Ga2 Ir3 Ti1(001) surface [P4/mmm, no. 123] by ML-RPBE -> DFT (RPBE) adsorption energy for O* 0.34 eV
SrZrO3/Pb0.5Ba0.5HfO3 heterojunction (substrate: NaNbO3(001)) by an ML model of a dielectric-dependent hybrid + spin-orbit coupling (remark: this method failed a lab check) -> valence band step from the second layer to the first layer -0.97 eV
Nb1 Pt2 [Cmmm, no. 65] by ML-r2SCAN meta-GGA -> bulk elastic modulus 265 GPa
Rh4 Sb12 Sr1 [Im-3, no. 204] by ML-r2SCAN meta-GGA -> estimated energy band gap 0.00 eV